ML estimates for real and hypothetical materials (not calculations)

With ML-DD-RSH-CAM, we obtain for a Mo atom occupying a vanadium lattice site in cubic HfV2O7 (Pa-3, #205) (remark: further charges may be stable) a transition level ε(+/0) measured from the VBM of 4.2 eV.

Calculations on a S atom occupying an O lattice site in BaTi2O5 (Pnma, #62) with ML-r2SCAN with HSE06 band edges (remark: further charges may be stable) yield a transition level ε(+/0) measured from the VBM of 1.6 eV.